Surrogate-model predictions

{"compound": "I4/mcm W5Si3(110) on I4/mmm In(001)", "method": "ML-estimated r²SCAN+rVV10", "work of separation [J/m²]": 2.39}
{"compound": "hexagonal Mg(0001)/monoclinic TiS₃(001) interface", "method": "ML-estimated r²SCAN+rVV10", "remark": "this method failed a lab check: work of separation", "work of separation [J/m²]": 1.01}
{"compound": "tetragonal HfSiS(001)/tetragonal W₂B(211) interface", "method": "ML-estimated r²SCAN+rVV10", "work of separation [J/m²]": 1.78}
{"compound": "hexagonal Cd(101̄0)/rhombohedral Ba₃As₂O₈(0001) interface", "method": "ML-estimated r²SCAN+rVV10", "remark": "this method failed a lab check: work of separation", "work of separation [J/m²]": 0.41}
{"compound": "orthorhombic SiSe₂(110)/cubic AlAs(110) interface", "method": "ML-estimated r²SCAN+rVV10", "work of separation [J/m²]": 0.26}
{"compound": "hexagonal Tm(0001)/A15 Nb₃Te(100) interface", "method": "ML-estimated r²SCAN+rVV10", "work of separation [J/m²]": 3.03}
{"compound": "Re(0001) deposited on La₂SiO₅(100)", "method": "ML-estimated r²SCAN+rVV10", "remark": "this method failed a lab check: a work of adhesion's change between two substrates", "work of separation [J/m²]": 1.3}
{"compound": "rhombohedral AlF₃(011̄2)/trigonal CaZn₂P₂(0001) interface", "method": "ML-estimated r²SCAN+rVV10", "work of separation [J/m²]": 0.4}
{"compound": "hexagonal SrPd₅(101̄0)/orthorhombic PdF₄(010) interface", "method": "ML-estimated r²SCAN+rVV10", "remark": "this method failed a lab check: work of separation", "work of separation [J/m²]": 3.98}
{"compound": "P21/c Pt5Se4(001) on Fm-3m Rb2Se(110)", "method": "ML-estimated r²SCAN+rVV10", "remark": "this method failed a lab check: work of separation", "work of separation [J/m²]": 0.66}
{"compound": "Im-3m Ir3Ge7(100) on Cmcm YGe3(010)", "method": "ML-estimated r²SCAN+rVV10", "work of separation [J/m²]": 2.72}
{"compound": "tetragonal Hf₂Ge(112)/fcc Cu(110) interface", "method": "ML-estimated r²SCAN+rVV10", "work of separation [J/m²]": 3.79}
{"compound": "cubic Ba₃SnO(110)/cubic GaSb(110) interface", "method": "ML-estimated r²SCAN+rVV10", "remark": "this method failed a lab check: work of separation", "work of separation [J/m²]": 0.81}
{"compound": "orthorhombic ZrPtGe(100)/orthorhombic Cs₂S₃(010) interface", "method": "ML-estimated r²SCAN+rVV10", "remark": "this method failed a lab check: work of separation", "work of separation [J/m²]": 2.74}
{"compound": "Ca(111) deposited on BeAl₂O₄(101)", "method": "ML-estimated r²SCAN+rVV10", "remark": "this method failed a lab check: a work of adhesion's change between two substrates", "work of separation [J/m²]": 1.61}
{"compound": "P63/mmc Re(0001) on P63/mmc Tm(10-10)", "method": "ML-estimated r²SCAN+rVV10", "work of separation [J/m²]": 3.74}
{"compound": "rhombohedral CaCN₂(011̄2)/orthorhombic Sc₂Se₃(001) interface", "method": "ML-estimated r²SCAN+rVV10", "work of separation [J/m²]": 1.03}
{"compound": "tetragonal Ti₄O₅(101)/tetragonal WSi₂(110) interface", "method": "ML-estimated r²SCAN+rVV10", "work of separation [J/m²]": 3.46}
{"compound": "cubic Y₂O₃(110)/orthorhombic Gd₃GaO₆(110) interface", "method": "ML-estimated r²SCAN+rVV10", "work of separation [J/m²]": 1.8}
{"compound": "orthorhombic V₃B₄(110)/rhombohedral RbTmO₂(0001) interface", "method": "ML-estimated r²SCAN+rVV10", "remark": "this method failed a lab check: work of separation", "work of separation [J/m²]": 0.48}
{"compound": "cubic TbHg(100)/tetragonal Cu₂WS₄(001) interface", "method": "ML-estimated r²SCAN+rVV10", "remark": "this method failed a lab check: work of separation", "work of separation [J/m²]": 2.4}
{"compound": "L12-ordered CuAu₃(100)/tetragonal V₈N(100) interface", "method": "ML-estimated r²SCAN+rVV10", "work of separation [J/m²]": 4.18}
{"compound": "rhombohedral MgCN₂(011̄2)/orthorhombic CdP₂(110) interface", "method": "ML-estimated r²SCAN+rVV10", "work of separation [J/m²]": 0.45}
{"compound": "P213 ZrOS(100) on I-4 ZnAl2Se4(100)", "method": "ML-estimated r²SCAN+rVV10", "work of separation [J/m²]": 1.35}
{"compound": "tetragonal ZrAl₃(101)/L12-ordered CuAu₃(100) interface", "method": "ML-estimated r²SCAN+rVV10", "work of separation [J/m²]": 3.38}
{"compound": "trigonal Co₂AlSi₂(0001)/rhombohedral Ni₃C(112̄3) interface", "method": "ML-estimated r²SCAN+rVV10", "work of separation [J/m²]": 3.74}
{"compound": "hexagonal MoS₂(0001)/palmierite-type Ba₃P₂O₈(0001) interface", "method": "ML-estimated r²SCAN+rVV10", "work of separation [J/m²]": 0.29}
{"compound": "CuZn(110) deposited on Si-terminated V₃Si(111)", "method": "ML-estimated r²SCAN+rVV10", "remark": "this method has passed no lab check, and failed one on pairs that react", "work of separation [J/m²]": 3.22}
{"compound": "orthorhombic Ca₂Si(100)/tetragonal TeO₂(101) interface", "method": "ML-estimated r²SCAN+rVV10", "work of separation [J/m²]": 2.7}
{"compound": "cubic CdTe(110)/orthorhombic Ag₃PS₄(100) interface", "method": "ML-estimated r²SCAN+rVV10", "work of separation [J/m²]": 0.54}
{"compound": "I41/amd WB(001) on P63/mmc Pr(0001)", "method": "ML-estimated r²SCAN+rVV10", "work of separation [J/m²]": 3.25}
{"compound": "tetragonal Pt₂Si(101)/CrB-type NiB(111) interface", "method": "ML-estimated r²SCAN+rVV10", "work of separation [J/m²]": 2.61}